crystal & symmetry & functional & remark & result \\
\hline
amorphous Si93P7 oxynitride with 77% N & - & ML-r2SCAN meta-GGA & a learned potential made the glass & DC dielectric constant 7.6 \\
Sc$_{2}$Cr$_{3}$O$_{12}$ & P$\bar{1}$, triclinic & ML-HSE06 hybrid DFT & - & predicted E$_{gap}$ 3.55 eV \\
glassy iron-nickel-boron (69 at.% Fe, 8 at.% Ni and 23 at.% B) & - & ML-r2SCAN meta-GGA & a learned potential made the glass & volumetric mass density 7.40 g/cm^3 \\
zirconium-niobium-silicon glass (31 at.% Zr, 5 at.% Nb and 64 at.% Si) & - & ML-r2SCAN meta-GGA & a learned potential made the glass; the modulus is about 15% above a fully relaxed glass's & Young's modulus 138 GPa \\